A fitted model's guesses for materials that may not exist (not simulated directly).

crystal  theory  remark  electron Schottky barrier [eV]
Pm-3m HfRu(110) on P4/nmm SnO(001)  ML-r²SCAN+rVV10 with HSE06 band edges  this method failed a lab check  -0.16
R-3m Sb(0001) on P63mc BeO(11-20)  ML-r²SCAN+rVV10 with HSE06 band edges  this method failed a lab check  5.19
ThSe(100) contact on SrCuAs(0001)  ML-r²SCAN+rVV10 with HSE06 band edges  this method failed a lab check  0.69
PdTe₂(0001) contact on MgO(100)  ML-r²SCAN+rVV10 with HSE06 band edges  this method failed a lab check  4.83
Pnnm CrB4(001) on Pnma GeSe(001)  ML-r²SCAN+rVV10 with HSE06 band edges  this method failed a lab check  0.85
Pm-3m ScRh3(111) on P-3m1 BaMg2Sb2(0001)  ML-r²SCAN+rVV10 with HSE06 band edges  this method failed a lab check  0.29
Co₂Si(001) contact on KF(100)  ML-r²SCAN+rVV10 with HSE06 band edges  this method failed a lab check  3.20
P4132 Ta3Al2C(100) on Pmc21 ScAlN2(010) [wurtzite (10-10)]  ML-r²SCAN+rVV10 with HSE06 band edges  this method failed a lab check  1.66
P63/mmc Ru(0001) on P-4m2 InGaP2(001) [zincblende (100)]  ML-r²SCAN+rVV10 with HSE06 band edges  this method failed a lab check  0.81
tetragonal YSi₂(001) contact on MgPdF₆(0001)  ML-r²SCAN+rVV10 with HSE06 band edges  this method failed a lab check  0.79
Pt(100) contact on BaNiO₃(101̄0)  ML-r²SCAN+rVV10 with HSE06 band edges  this method failed a lab check  0.75
NiAs(101̄0) contact on NaF(100), lattice match 2  ML-r²SCAN+rVV10 with HSE06 band edges  this method failed a lab check  5.12
Ag₃Sn(100) contact on Cu₂ZnSiTe₄(001)  ML-r²SCAN+rVV10 with HSE06 band edges  this method failed a lab check  0.42
TiW(111) [bcc (111)] contact on AlN(101̄0), lattice match 2  ML-r²SCAN+rVV10 with HSE06 band edges  this method failed a lab check  2.32
Cu(110) contact on tetragonal BaTiO₃(210), lattice match 2  ML-r²SCAN+rVV10 with HSE06 band edges  this method failed a lab check  0.20
Pt₂Si(101) contact on TeO₂(110)  ML-r²SCAN+rVV10 with HSE06 band edges  this method failed a lab check  2.22
Ta₂C(011̄1) contact on CdAs₂O₆(101̄0)  ML-r²SCAN+rVV10 with HSE06 band edges  this method failed a lab check  0.25
Ni₃Se₂(112̄0) contact on SrTiO₃(100)  ML-r²SCAN+rVV10 with HSE06 band edges  this method failed a lab check  0.54
Bi₃Se₄(0001) contact on Rb₃AuO(110)  ML-r²SCAN+rVV10 with HSE06 band edges  this method failed a lab check  0.77
B₁₃C₂(0001) contact on Ta₂O₅(100)  ML-r²SCAN+rVV10 with HSE06 band edges  this method failed a lab check  0.73
P-62m TaN(10-11) on P-3m1 SrMg2Sb2(0001)  ML-r²SCAN+rVV10 with HSE06 band edges  this method failed a lab check  0.50
MgCu₂(100) contact on NaInS₂(101̄4)  ML-r²SCAN+rVV10 with HSE06 band edges  this method failed a lab check  0.31
I4/mmm ZrH2(112) on Cmce KO(110)  ML-r²SCAN+rVV10 with HSE06 band edges  this method failed a lab check  1.57
Bi₂Ru₂O₇(111) contact on Al₅C₃N(0001)  ML-r²SCAN+rVV10 with HSE06 band edges  this method failed a lab check  1.33
I4/mcm Zr2Ni(110) on Cm ScAl3N4(010) [wurtzite (11-20)]  ML-r²SCAN+rVV10 with HSE06 band edges  this method failed a lab check  2.04
Pnma PdGe(011) on P-3m1 CaO2H2(0001)  ML-r²SCAN+rVV10 with HSE06 band edges  this method failed a lab check  3.63
Cu(100) contact on InAs(110)  ML-r²SCAN+rVV10 with HSE06 band edges  this method failed a lab check  -0.37
Pt₃Ge(112) contact on Ag₂BaSnSe₄(100)  ML-r²SCAN+rVV10 with HSE06 band edges  this method failed a lab check  0.98
Ta(110) contact on HfSe₂(0001)  ML-r²SCAN+rVV10 with HSE06 band edges  this method failed a lab check  0.13
LiZn(100) contact on BaCO₃(001)  ML-r²SCAN+rVV10 with HSE06 band edges  this method failed a lab check  1.31
Au(111) contact on Ba₃As₂O₈(011̄2)  ML-r²SCAN+rVV10 with HSE06 band edges  this method failed a lab check  3.15
AlB₂(0001) contact on CaCd₂P₂(0001)  ML-r²SCAN+rVV10 with HSE06 band edges  this method failed a lab check  1.38